Estimated by a model fitted to DFT

* P63/mmc MnAs(10-10) on I-4 Zr3Te(100): ML-estimated r²SCAN+rVV10 separation work 2.56 J/m2
* I4/mcm Mo5Si3(100) on Fm-3m TbN(100): ML-estimated r²SCAN+rVV10 (remark: this method failed a lab check: work of separation) separation work 2.78 J/m2
* rhombohedral KNdTe2(0001)/rhombohedral RbLuS2(0001): ML-estimated r²SCAN+rVV10 separation work 0.76 J/m2
* CsCl-type HoHg(111)/CrB-type TaB(010): ML-estimated r²SCAN+rVV10 separation work 3.51 J/m2
* orthorhombic TiSi(110)/bcc Nb(110): ML-estimated r²SCAN+rVV10 separation work 3.6 J/m2
* Pm-3m YMg(100) on P-6m2 NbN(10-10): ML-estimated r²SCAN+rVV10 separation work 3 J/m2
* cubic CoAl(110)/orthorhombic ScGe(001): ML-estimated r²SCAN+rVV10 separation work 2.76 J/m2
* F-43m LiAlSi(110) on I41/amd BaCu2O2(001): ML-estimated r²SCAN+rVV10 separation work 1.55 J/m2
* P63/mmc Ti3Al(10-10) on Cmcm InPO4(001): ML-estimated r²SCAN+rVV10 (remark: this method failed a lab check: work of separation) separation work 3.47 J/m2
* rhombohedral NiS(02-21)/monoclinic TaAs2(20-1): ML-estimated r²SCAN+rVV10 separation work 1.21 J/m2
* monoclinic Cu2GeSe3(010)/perovskite YScO3(100): ML-estimated r²SCAN+rVV10 separation work 1.16 J/m2
* I4/mmm Gd2BiO2(001) on Fd-3m HfW2(111): ML-estimated r²SCAN+rVV10 separation work 3.36 J/m2
* AlB2-type YbSi2(11-21)/rhombohedral MoS2(0001): ML-estimated r²SCAN+rVV10 (remark: this method failed a lab check: work of separation) separation work 0.89 J/m2
* Li(110) on TiAl-ended Ti3AlN(001) (antiperovskite structure): ML-estimated r²SCAN+rVV10 (remark: this method has passed no lab check, and failed one on pairs that react) ideal work of separation (W_sep) 1.7 J/m2
* orthorhombic CaAg(010)/half-Heusler NdPdBi(110): ML-estimated r²SCAN+rVV10 (remark: this method failed a lab check: work of separation) separation work 1.37 J/m2
* cubic MgAu(100)/tetragonal Ba2ZrO4(001): ML-estimated r²SCAN+rVV10 (remark: this method failed a lab check: work of separation) separation work 0.97 J/m2
* P-3m1 Ti2O(0001) on Cmcm SrSn(010): ML-estimated r²SCAN+rVV10 separation work 1.54 J/m2
* Pm-3m LuMg(100) on I4/m Ti4O5(101): ML-estimated r²SCAN+rVV10 separation work 2.94 J/m2
* P63/mmc Dy(10-10) on P6/mmm YSi2(11-20): ML-estimated r²SCAN+rVV10 separation work 2.27 J/m2
* Pm-3m NdCd(110) on Cmcm Zr3AlN(010): ML-estimated r²SCAN+rVV10 separation work 2.65 J/m2
* tetragonal Zr3Te(110)/hexagonal CrSb(10-10): ML-estimated r²SCAN+rVV10 separation work 3.1 J/m2
* cubic SrPd2(110)/cubic Ge(110): ML-estimated r²SCAN+rVV10 (remark: this method failed a lab check: work of separation) separation work 2.46 J/m2
* orthorhombic AuSn4(001)/rhombohedral SnSb2Te4(0001): ML-estimated r²SCAN+rVV10 (remark: this method failed a lab check: work of separation) separation work 0.41 J/m2
* rock-salt PaN(100)/cubic Mo3Ga(111): ML-estimated r²SCAN+rVV10 separation work 3.56 J/m2
* P-1 In4Sn3O12(01-1) on P63/mmc MoTe2(0001): ML-estimated r²SCAN+rVV10 separation work 0.53 J/m2
* P6/mmm ScB2(10-11) on Pna21 ZnSiN2(100): ML-estimated r²SCAN+rVV10 (remark: this method failed a lab check: work of separation) separation work 2.33 J/m2
* Imm2 Cu2SnTe3(010) on Fd-3m La2Zr2O7(110): ML-estimated r²SCAN+rVV10 (remark: this method failed a lab check: work of separation) separation work 0.37 J/m2
* orthorhombic LaYO3(001)/cubic InP(110): ML-estimated r²SCAN+rVV10 separation work 1.22 J/m2
* B27-TiB(001)/cubic LaS(100): ML-estimated r²SCAN+rVV10 separation work 2.04 J/m2
* α-ThSiO4(100)/zircon-type GdVO4(100): ML-estimated r²SCAN+rVV10 separation work 1.78 J/m2
* orthorhombic Ni2Ge(100)/vacancy-ordered double perovskite Cs2ZrCl6(100): ML-estimated r²SCAN+rVV10 (remark: this method failed a lab check: work of separation) separation work 0.44 J/m2
* Ru(0001)/α-silicon nitride-type Si3N4(10−10) interface: ML-estimated r²SCAN+rVV10 (remark: this method failed its lab check) ideal work of separation (W_sep) 2.8 J/m2